VP/SiGe(001) Schottky contact
functional: ML-r2SCAN with HSE06 band edges
remark: this method failed a lab check
n-type Schottky barrier height: 0.74 eV

RhAs on CdZnTe2(001)
functional: ML-r2SCAN with HSE06 band edges
remark: this method failed a lab check
n-type Schottky barrier height: 0.78 eV

Sm/AlGaN2(000-1) Schottky contact
functional: ML-r2SCAN with HSE06 band edges
remark: this method failed a lab check; 4f levels left out
n-type Schottky barrier height: 1.79 eV

TiGa3/F-terminated diamond(110) Schottky contact
functional: ML-r2SCAN with HSE06 band edges
remark: this method failed a lab check
n-type Schottky barrier height: 0.85 eV

Ta2C/AlP(110) Schottky contact
functional: ML-r2SCAN with HSE06 band edges
remark: this method failed a lab check
n-type Schottky barrier height: 0.42 eV

Ni2In on SiGe(110)
functional: ML-r2SCAN with HSE06 band edges
remark: this method failed a lab check
n-type Schottky barrier height: 0.70 eV

TiPdGe on Ge(001)
functional: ML-r2SCAN with HSE06 band edges
remark: this method failed a lab check
n-type Schottky barrier height: 0.56 eV

V/N-terminated diamond(001) Schottky contact
functional: ML-r2SCAN with HSE06 band edges
remark: this method failed a lab check
n-type Schottky barrier height: 3.42 eV

YSe/Si(001) Schottky contact
functional: ML-r2SCAN with HSE06 band edges
remark: this method failed a lab check
n-type Schottky barrier height: 0.47 eV

ZrGa2/Ge(110) Schottky contact
functional: ML-r2SCAN with HSE06 band edges
remark: this method failed a lab check
n-type Schottky barrier height: 0.43 eV

Cr3Ge/AlGaAs2(110) Schottky contact
functional: ML-r2SCAN with HSE06 band edges
remark: this method failed a lab check
n-type Schottky barrier height: 0.81 eV

LaTe/3C-SiC(110) Schottky contact
functional: ML-r2SCAN with HSE06 band edges
remark: this method failed a lab check
n-type Schottky barrier height: 0.69 eV

IrSi/GaN(0001) Schottky contact
functional: ML-r2SCAN with HSE06 band edges
remark: this method failed a lab check
n-type Schottky barrier height: 1.00 eV

Mo3Si on AlGaN2(000-1)
functional: ML-r2SCAN with HSE06 band edges
remark: this method failed a lab check
n-type Schottky barrier height: 1.54 eV

VPd2/BAs(110) Schottky contact
functional: ML-r2SCAN with HSE06 band edges
remark: this method failed a lab check
n-type Schottky barrier height: 1.47 eV

OsB2 on BP(001)
functional: ML-r2SCAN with HSE06 band edges
remark: this method failed a lab check
n-type Schottky barrier height: 1.20 eV